Machine-learning estimates, not calculations

When a Ca-on-Hf substitution adjacent to interstitial N in ferroelectric orthorhombic HfO2 is calculated with surrogate HSE06 (remark: shallow levels aren't counted), the transition level above valence band (-1/-3) is 3.05 eV.
We ran ML-estimated HSE06 on a Ca-on-Zr substitution adjacent to an I-on-O substitution in monoclinic O2Zr (remark: shallow levels aren't counted) and found that its transition level above valence band (+1/-1) is 1.49 eV.
When substitutional F adjacent to substitutional Mg in diamond (C) is calculated with ML-HSE06 (remark: shallow levels aren't counted), the transition level above valence band (+1/0) is 1.63 eV.
When a B-on-Si substitution adjacent to a Si vacancy in low quartz (O2Si) is calculated with surrogate HSE06 (remark: shallow levels aren't counted), the transition level above valence band (-3/-4) is 6.03 eV.
When substitutional S adjacent to interstitial Co in diamond cubic Si is calculated with ML-predicted HSE06 (remark: shallow levels aren't counted), the transition level above valence band (+1/0) is 1.01 eV.
When C on Ga's site next to Ti on Ga's site in wurtzite GaN in P63mc is calculated with ML-estimated HSE06 (remark: shallow levels aren't counted), the transition level above valence band (+1/0) is 2.99 eV.
We ran estimated HSE06 on a Mn-on-Al substitution adjacent to a Sn-on-Al substitution in wurtzite AlN in P6_3mc (remark: shallow levels aren't counted) and found that its transition level above valence band (+3/+2) is 0.08 eV.
We ran estimated HSE06 on a Si-on-Al substitution adjacent to interstitial Cu in corundum (Al2O3) (remark: shallow levels aren't counted) and found that its transition level above valence band (+2/0) is 5.88 eV.